| compound | space group | functional | reflectance at 450 nm [%] |
|---|---|---|---|
| Ba₈Ga₄Cu₂PtRh | No. 5 | ML-r²SCAN | 44.3 |